{"compound": "Ba2LaGaSe5", "space_group": "P-1", "method": "ML-r2SCAN+rVV10", "electron band mass [mₑ]": 0.57}
{"compound": "BiF8Mg2Na", "space_group": "Cm, monoclinic", "method": "ML-r²SCAN", "electron band mass [mₑ]": 1.70}
{"compound": "Zn2P2S2O", "space_group": "Cmce", "method": "ML-r2SCAN+rVV10", "electron band mass [mₑ]": 0.47}
{"compound": "C18H20O", "space_group": "P-1, triclinic", "method": "ML-r2SCAN+rVV10", "electron band mass [mₑ]": 6.6}
{"compound": "B4Cl3CuI2N2", "space_group": "P21/c", "method": "ML-r2SCAN+rVV10", "electron band mass [mₑ]": 2.20}
{"compound": "O2P", "space_group": "Pbca, orthorhombic", "method": "ML-r2SCAN+U", "electron band mass [mₑ]": 1.22}
{"compound": "BaHf2Na2O14Si4", "space_group": "P-1, triclinic", "method": "ML-r²SCAN", "electron band mass [mₑ]": 0.51}
{"compound": "Ba2BeO4Sr", "space_group": "P-3c1, trigonal", "method": "ML-r2SCAN+rVV10", "electron band mass [mₑ]": 0.78}
{"compound": "C30H30N2O16Tm2", "space_group": "P-1, triclinic", "method": "ML-r2SCAN+rVV10", "electron band mass [mₑ]": 10.7}
{"compound": "K3S6UY2", "space_group": "C2/m, monoclinic", "method": "ML-r2SCAN+rVV10", "electron band mass [mₑ]": 0.57}
{"compound": "Pr4S12Si3", "space_group": "R3c, rhombohedral", "method": "ML-r²SCAN", "electron band mass [mₑ]": 2.56}
{"compound": "Au2Rb3S6Sc", "space_group": "C2/m, monoclinic", "method": "ML-r2SCAN+rVV10", "electron band mass [mₑ]": 0.77}
{"compound": "GeMgSb2", "space_group": "I-42d, tetragonal", "method": "ML-r²SCAN", "electron band mass [mₑ]": 0.186}
{"compound": "Cl4CrCuPo4", "space_group": "P21/c, monoclinic", "method": "ML-r2SCAN+rVV10", "electron band mass [mₑ]": 0.81}
{"compound": "Mg3N5PSi", "space_group": "P1, triclinic", "method": "ML-r2SCAN+rVV10", "electron band mass [mₑ]": 0.43}
{"compound": "Al2MnO24P6Sb2", "space_group": "P21/c, monoclinic", "method": "ML-r2SCAN+U", "electron band mass [mₑ]": 0.74}